Machine-learning estimates, not calculations

Q: What does ML-predicted HSE06 give for the nearest-neighbour configuration of substitutional Lu on the Hf site and one Fe atom in place of a host Hf atom in monoclinic HfO2 (P21/c)?
A: The binding energy (positive if they attract) (Fe_Hf(-2) + Lu_Hf(-1) → Fe_Hf–Lu_Hf(-3)) is -0.36 eV.

Q: What does ML-estimated HSE06 give for aluminum on the carbon site paired with an extra, interstitial sodium atom in diamond?
A: The Fermi-level-dependent binding energy at the valence band's top is 0.73 eV.

Task: estimate the surrogate HSE06 result for Be on the Y sublattice adjacent to the N_O substitutional defect in bixbyite Y2O3.
Answer: binding energy in the neutral charge state 1.82 eV

Task: estimate the surrogate HSE06 result for the nearest-neighbour pair of B occupying one Ga site and the In vacancy in InGaZnO4 (P2/m) (an ordered alloy).
Answer: binding energy (attraction positive) for B_Ga(0) + v_In(-2) → B_Ga–v_In(-2) 0.4 eV